Surrogate-model predictions for real and hypothetical materials (not calculations)

FeRhGe [Pnma] | ML-r2SCAN | Drude plasma energy ħΩ_p 3.50 eV
SrCa₃Cu₂ [C2/m, no. 12], Cu–Ca antisite pair, charge: 0 | ML-r2SCAN | site-exchange energy for two neighboring atoms 1.59 eV